# Output of a DFT surrogate for known or invented materials (not simulated directly)

Task: estimate the ML-r²SCAN+rVV10 result for C8H8BrFO2 [P21].
Answer: shear modulus 5.5 GPa

Task: estimate the ML-HSE06 result for Sr2GeAs2(010) surface [P21/c] (from the bulk band edges).
Answer: ionization potential 3.44 eV

Task: estimate the ML-r²SCAN+rVV10 result for CsKAgAs [P21/m].
Answer: predicted band gap 1.32 eV

Q: What does ML-r²SCAN+U give for C24H32N6O2S4 [P-1]?
A: The electron effective mass is 5.3 m_e.